compound; symmetry; functional; largest principal plasma frequency [eV]
Sr4InSi3BRh4Au3; R3; ML-DFT-r2SCAN; 2.98